Estimates, from a fitted model

compound | ML-estimated low-frequency dielectric constant
Ti2Zn3Co4O11 | 15.3
CrGa2S4 | 10.1
RbReRuCO7 | 9.4
TiAs2H4O9 | 9.8
Mg3P2Se8 | 9.0
Sc3B2As5O20 | 8.4
Cd2In2Ge6O17 | 9.0
CuReO3 | 20.4